Estimated by a model fitted to DFT

formula, space group, case, method, remark, result
4H-silicon carbide, P6_3mc, substitutional Be on the Si site complexed with substitutional vanadium on the Si site, ML-DFT-HSE06, -, "binding energy (Be_Si^{-1} + vanadium_Si^{+1} → (Be_Si–vanadium_Si)^{0}, energy released on pairing) 0.72 eV"
m-hafnium oxide, -, substitutional Ti on the Hf site complexed with a K interstitial, ML-estimated DFT-HSE06, -, "binding energy (Ti_Hf^{-2} + K_i^{+1} → (Ti_Hf–K_i)^{-1}, energy released on pairing) 1.14 eV"
beta-Ga2O3, C2/m, Cu on Ga's site next to N on O's site, estimated DFT-HSE06, -, "binding energy (Cu_Ga^{-2} + N_O^{-1} → (Cu_Ga–N_O)^{-3}, energy released on pairing) -1.05 eV"
ZnTe (zinc telluride), -, "As diffusing interstitially, singly positive", ML-predicted DFT-HSE06, -, migration barrier 0.43 eV
C, Fd-3m, N on C's site next to Si on C's site, ML-DFT-HSE06, -, "binding energy (N_C^{-1} + Si_C^{0} → (N_C–Si_C)^{-1}, energy released on pairing) 1.3 eV"
GaN (gallium nitride), -, substitutional As on the Ga site complexed with a H interstitial, estimated DFT-HSE06, -, "binding energy (As_Ga^{0} + H_i^{+1} → (As_Ga–H_i)^{+1}, energy released on pairing) 1.49 eV"
ceria (CeO2), -, substitutional B on the Ce site complexed with a C interstitial, ML-DFT-HSE06, -, "binding energy (B_Ce^{-1} + C_i^{+4} → (B_Ce–C_i)^{+3}, energy released on pairing) 2.93 eV"
Si2N2O, Cmc21, "W migration by the interstitial mechanism, orthorhombic, charge +3", surrogate DFT-r2SCAN, -, migration barrier 1.12 eV
beta-silicon nitride, -, N on the Si site complexed with substitutional P on the Si site, ML-predicted DFT-HSE06, -, "binding energy (Fermi level at the valence band maximum, energy released on pairing) -0.37 eV"
ZnO (zinc oxide), -, "diffusion of the Sn_Zn-V_Zn complex, doubly negative", ML-DFT-r2SCAN, -, migration barrier 1.29 eV
cubic indium oxide, -, substitutional Mo on the In site complexed with substitutional Ta on the In site, surrogate DFT-HSE06, -, "binding energy (Mo_In^{+3} + Ta_In^{+2} → (Mo_In–Ta_In)^{+5}, energy released on pairing) -1.78 eV"
monoclinic zirconia, -, "Pd diffusing interstitially, triply positive", ML-predicted DFT-HSE06, -, migration barrier 3.31 eV
theta-alumina, C2/m, substitutional N on the O site complexed with a Li interstitial, estimated DFT-HSE06, -, "binding energy (N_O^{0} + Li_i^{+1} → (N_O–Li_i)^{+1}, energy released on pairing) 0.04 eV"
h-boron nitride, -, substitutional Cl on the N site complexed with substitutional I on the N site, ML-DFT-HSE06, -, "binding energy (Cl_N^{0} + I_N^{0} → (Cl_N–I_N)^{0}, energy released on pairing) 0.87 eV"
Si (silicon), -, Be interstitial complexed with a vanadium interstitial, estimated DFT-HSE06, shallow levels aren't counted, trap level Et − Ev (+2/+1) 0.09 eV
Y2O3, Ia-3, "Hf migration by the interstitial mechanism, bixbyite, charge +4", ML-predicted DFT-r2SCAN, -, migration barrier 1.98 eV
tetragonal strontium titanate, I4/mcm, substitutional K on the Sr site complexed with substitutional Mo on the Sr site, surrogate DFT-HSE06, shallow levels aren't counted, trap level Et − Ev (0/-1) 3.26 eV
HfZrO4 (HZO), Pc, "substitutional Cu on the Zr site complexed with substitutional Zn on the Hf site, ordered alloy", ML-predicted DFT-HSE06, -, "binding energy (Cu_Zr^{-1} + Zn_Hf^{0} → (Cu_Zr–Zn_Hf)^{-1}, energy released on pairing) 1.11 eV"
InP (indium phosphide), -, substitutional As on the In site complexed with substitutional As on the In site, ML-DFT-HSE06, shallow levels aren't counted, trap level Et − Ev (+1/0) 0.91 eV
2H-MoS2, P63/mmc, La on Mo's site next to Se on S's site, surrogate DFT-HSE06, -, "binding energy (La_Mo^{0} + Se_S^{0} → (La_Mo–Se_S)^{0}, energy released on pairing) 0.03 eV"
wurtzite beryllium oxide, -, "I diffusing interstitially, triply positive", estimated DFT-r2SCAN, -, migration barrier 2.72 eV
GaSb, F-43m, "Mo migration by the interstitial mechanism, zinc-blende, charge +1", surrogate DFT-r2SCAN, -, migration barrier 0.93 eV
bixbyite scandium oxide, -, "Mn diffusing interstitially, doubly positive", estimated DFT-HSE06, -, migration barrier 1.14 eV
GaAs (gallium arsenide), -, Be interstitial complexed with a Fe interstitial, ML-predicted DFT-HSE06, -, "binding energy (Fermi level at the valence band maximum, energy released on pairing) -0.5 eV"